Estimates, from a fitted model

Columns: ML-estimated highest phonon frequency [cm⁻¹]; ML-estimated incompressibility [GPa]; ML-estimated Debye temperature [kelvins]; ML-estimated thermal conductivity [W/(m K)]; ML-estimated formation energy [eV per atom]
F2, 1108 4.01 157 2.33 -0.22
V2Li3I9, 316 14.7 134 0.78 -0.94
MgCu2O4, 677 136 496 6.9 -1.30
C12N, 1820 114 953 67 0.06
MnC2N2, 2226 40.5 278 4.06 0.06
Ba3V2S4O16, 1205 48.4 330 1.80 -2.34
tribasic sodium phosphate, 1090 55 481 2.47 -2.51
ZrCl0.96F0.04O0.43, 574 57 295 2.39 -2.32
CuPSe3 (No. 12), 442 26.6 182 1.74 -0.19
MoCo2Ba3O9, 742 123 382 1.88 -2.40
V7MnBa9RbO28 (No. 161), 925 69 318 1.50 -2.96
AgNaGe2, 293 39.4 231 3.73 -0.07
ZnPb0.92Ca0.08F6, 560 19.1 242 2.51 -2.33
NiK2C2, 1816 33.3 267 3.08 0.02
BiLiSe2, 218 40.4 204 0.81 -0.73
Hg4Te3S, 255 48.4 138 0.65 -0.17
NiNaC2, 1788 60 406 10.9 0.14
Pb3Ta5B, 531 148 231 9.6 -0.10
NdSbO4, 736 145 421 4.78 -2.66
Ag2TiS3, 401 56 202 0.377 -0.75
Zr2Rh2O7, 722 223 532 6.9 -2.47
Al0.07Ga0.93N, 720 200 636 39.7 -0.78
K2LiIn0.98Cr0.02F6, 542 46.5 364 2.33 -3.02
Mn2O, 476 117 441 9.9 -1.16
Sm8Mn4Sr5O21, 652 123 379 2.05 -3.23
Ca0.75La0.25B6, 1233 165 872 19.1 -0.44
Hg3STe2, 257 51 141 0.62 -0.18
GaCr3B4O12, 1266 210 777 9.4 -2.52
CI3, 823 9.0 110 1.43 0.33
VCO3, 1407 131 589 8.4 -1.98
Ca3Sr2H10, 1201 44.1 451 3.95 -0.62
TlPrTe2, 129 30.4 152 0.93 -1.20